Surrogate-model predictions

{"formula": "aluminum(100) covered by PrPt2(100)", "xc": "ML-estimated r²SCAN+rVV10", "work of separation W_sep [J/m2]": 3.49}